Formula, Method, Remark, Mass per unit volume [g cm⁻³]
a-Se44As41Ge15, ML-r2SCAN+rVV10, a learned potential made the glass, 4.45
a-SiO2-GeO2-Ga2O3 (molar ratio 54:40.2:5.8), ML-r2SCAN+rVV10, a learned potential made the glass, 2.98